Estimated by a model fitted to DFT

compound & symmetry & case & method & binding energy E_b for Mn_{Hf} (q = -2) + Re_{Zr} (q = -1) ⇌ (Mn_{Hf}–Re_{Zr}) (q = -3) (positive = bound) [eV] \\
\hline
ordered Hf0.5Zr0.5O2 & Pc, monoclinic & Mn replacing Hf complexed with Re replacing Zr, ordered alloy structure & estimated DFT-HSE06 & 0.1 \\